Surrogate-model predictions

ML-estimated r2SCAN+rVV10 gives P4/mmm CuAu(001) on Pm-3m KTaO3(100) (remark: this method failed a lab check: work of separation) an interface separation energy of 0.5 J/m2. ML-estimated r2SCAN+rVV10 gives F-43m GaP(111)B on R-3m RbErS2(0001) an interface separation energy of 0.58 J/m2.